Estimated by a model fitted to DFT

zinc-blende GaP (F-43m), Al substituting for Ga in the first coordination shell of an interstitial Co atom
functional: estimated HSE06
complex binding energy for total charge +1: 0.09 eV

4H-SiC, Ga_C-F_i complex
functional: ML-predicted HSE06
complex binding energy with E_F at the valence band's top: 1.27 eV

monoclinic HfO2 (P21/c), Sn substituting for Hf beside Ni at a Hf site
functional: ML-estimated HSE06
reaction energy gain for Ni_Hf(+1) + Sn_Hf(0) → Ni_Hf–Sn_Hf(+1): 0.1 eV

wurtzite ZnO (P63mc), nearest-neighbour configuration of an empty O lattice site and the Ta-on-Zn substitution
functional: surrogate HSE06
reaction energy gain for Ta_Zn(+2) + v_O(0) → Ta_Zn–v_O(+2): 0.05 eV

α-SnO (P4/nmm), complex of Ge on the Sn site and a missing Sn atom
functional: ML-predicted HSE06
stabilization energy of the pair in Ge_Sn(0) + v_Sn(-2) + h⁺ → Ge_Sn–v_Sn(-1): 0.24 eV

bixbyite In2O3 (Ia-3), nearest-neighbor pair of a Co_i interstitial and Ta replacing an In atom
functional: ML-predicted HSE06
binding energy (positive if they attract) (Ta_In(+2) + Co_i(+1) + 2 e⁻ → Ta_In–Co_i(+1)): -0.51 eV

diamond-cubic Ge (Fd-3m), extra, interstitial N atom beside a N_Ge substitution
functional: ML-predicted HSE06
defect-pair binding energy for N_Ge(0) + N_i(0) → N_Ge–N_i(0): 2.08 eV

diamond cubic Si (Fd-3m), complex of a single Cu interstitial and an extra Na atom between lattice sites at nearest-neighbour separation
functional: ML-predicted HSE06
binding energy (Fermi level at the valence band's top): -0.23 eV

BN (F-43m), nearest-neighbour pair of substitutional Br on the N site and Si at a site normally held by B
functional: ML-estimated HSE06
binding energy (positive if they attract) (Br_N(0) + Si_B(-1) → Br_N–Si_B(-1)): 1.86 eV

zinc-blende ZnSe, Nb on Zn's site next to a vacancy of Zn
functional: ML-HSE06
neutral binding energy: 1.89 eV

β-Ga2O3, Sb on the Ga sublattice in the first coordination shell of an extra Ga atom between lattice sites
functional: surrogate HSE06
fixed-charge binding energy for Sb_Ga(0) + Ga_i(+3) → Sb_Ga–Ga_i(+3): 0.55 eV

α-Al2O3, nearest-neighbor pair of a carbon atom occupying an oxygen site and an arsenic atom occupying an oxygen site
functional: ML-HSE06
binding energy (positive if they attract) (As_O(+3) + C_O(+4) → As_O–C_O(+7)): -0.87 eV

hexagonal La2O3, Hf_La-Fe_i pair
functional: surrogate HSE06
association energy for Hf_La(-1) + Fe_i(0) → Hf_La–Fe_i(-1): 0.71 eV

zinc-blende InP (F-43m), one Si atom in place of a host In atom with As occupying one In site as its nearest neighbour
functional: ML-estimated HSE06
binding energy (positive if they attract) (between neutral defects): 0.19 eV

monoclinic ZrO2 (P21/c), Ga on Zr's site next to Sn on Zr's site
functional: ML-predicted HSE06
binding energy (positive if they attract) (Ga_Zr(-1) + Sn_Zr(0) → Ga_Zr–Sn_Zr(-1)): 0.17 eV

wurtzite BeO, complex of In in place of one Be atom and a Zn_Be substitution
functional: ML-HSE06
complex binding energy for total charge +1: -0.05 eV